Predictions of a model fitted to DFT for known or invented materials (not first-principles results).

When a KNbO3/NaTaO3 heterostructure, (001) orientation, at the in-plane lattice constant of KTaO3 is calculated with an ML model of a dielectric-dependent hybrid+SOC (remark: this method failed a lab check), the electron barrier from the first layer into the second is 0.98 eV. We ran ML-r²SCAN+rVV10 on the AcAgP2Se6 bilayer (remark: this method failed a lab check) and found that its work of separation is 0.264 J/m². When a dilute V impurity in fcc titanium is calculated with ML-DFT-r2SCAN, the heat of solution from its element is 0.33 eV. We ran ML-r²SCAN+rVV10 on monoclinic C11H7Cl2NS (P21, monoclinic) and found that its mean electron effective mass is 5.7 electron masses. When lithium at the strontium position (Li(Sr)) in cubic strontium oxide (SrO) (Fm-3m, cubic) is calculated with ML-r²SCAN with HSE06 band edges (remark: further charges may be stable), the transition level above valence band (0/-1) is 0.89 eV. When orthorhombic MnF5 (Pnma, orthorhombic) is calculated with ML-r²SCAN+U+rVV10, the hole mass is 7.9 m_e. We ran ML-r²SCAN+rVV10 on a film of cubic SrF2(110) on tetragonal SrTiN2(001) (remark: this method failed a lab check) and found that its work of separation is 0.83 J/m². We ran ML-r²SCAN+rVV10 on Ca2CrBiSe5 (P-1) and found that its formation energy is -1.31 eV per atom.